Ni3HgO4 (space group #164) by ML-r2SCAN meta-GGA → effective hole mass 1.80 m₀
Ge0.875Sn0.125/Si0.75Ge0.25 on InP(001) by ML-HSE06 + spin-orbit coupling (remark: this method failed a lab check) → conduction band offset (Si0.75Ge0.25 relative to Ge0.875Sn0.125) -0.22 eV
hexagonal WN(0001) contact to rock-salt MgO(100) by ML-r2SCAN+rVV10 with HSE06 band edges (remark: this method failed a lab check) → electron injection barrier 2.86 eV
amorphous (HfO2)0.67(ZnO)0.33 by ML-r2SCAN+rVV10 (remark: a learned potential made the glass) → Young's modulus of elasticity 132 GPa
Ni3Sn (space group Pmmn) by ML-PBEsol + spin-orbit coupling → electrical resistivity at 300 K 10.1 μΩ·cm
Pt alloyed with Tc (T = 550 K) by ML-r2SCAN meta-GGA → free energy of grain boundary segregation 0.01 eV
bilayer Na2MgTe2O6(H2O)2 by ML-r2SCAN+rVV10 (remark: this method failed a lab check) → interfacial work of separation 0.396 J/m2
Ta (space group Pm-3n), dilute Zn solute by ML-r2SCAN meta-GGA → impurity solution energy relative to its pure element 0.09 eV